{"formula": "Sb₂Sn₄Se₇", "sg": "C2/m, monoclinic", "xc": "ML-r2SCAN+rVV10", "phonon free energy at 600 K [meV/atom]": -245}